Estimated by a model fitted to DFT

beta-carborundum, K interstitial defect neighboring Ge substituting for C; ML-predicted HSE06 hybrid DFT; binding energy E_b (neutral pair from neutral constituents, isolated defects minus complex): 0.21 eV
ceria (CeO2) (Fm-3m), Ga on O's site next to Y on Ce's site; ML-estimated HSE06 hybrid DFT; binding energy E_b (Fermi energy at mid-gap, isolated defects minus complex): 1.26 eV